## SiGe(100)–ZrVSi interface
ML-r²SCAN with HSE06 band edges results
remark: this method failed a lab check
p-type barrier height: 0.51 eV